Estimated by a model fitted to DFT

When interstitial vanadium diffusion in bulk 2H-tungsten disulphide (space group P6$_{3}$/mmc) (doubly positive) is calculated with estimated hybrid DFT (HSE06), the migration barrier is 1.44 eV.
When Ta migration by the vacancy mechanism in TiSi2 (space group Fddd) (C54, on Si's site, paired with a vacancy of Si) is calculated with estimated DFT (r2SCAN), the migration barrier is 1.88 eV.
When interstitial Al diffusion in zinc-blende ZnTe (space group F$\bar{4}$3m) (triply positive) is calculated with ML-estimated hybrid DFT (HSE06), the migration barrier is 1.1 eV.
We ran surrogate DFT (r2SCAN) on interstitial S diffusion in rock-salt magnesia (space group Fm$\bar{3}$m) (doubly negative) and found that its migration barrier is 1.89 eV.
We ran ML-predicted hybrid DFT (HSE06) on interstitial Cl diffusion in tetragonal zirconium dioxide (space group P4$_{2}$/nmc) (triply positive) and found that its migration barrier is 1.61 eV.
We ran surrogate DFT (r2SCAN) on interstitial Mn diffusion in monoclinic hafnia (space group P2$_{1}$/c) (net charge 0) and found that its migration barrier is 2.61 eV.
When Ti migration by the interstitial mechanism in Cu2O (space group Pn-3m) (cuprite, charge +1) is calculated with ML-hybrid DFT (HSE06), the migration barrier is 0.71 eV.
We ran surrogate hybrid DFT (HSE06) on interstitial Ge diffusion in zinc-blende indium(III) phosphide (space group F$\bar{4}$3m) (net charge 0) and found that its migration barrier is 0.93 eV.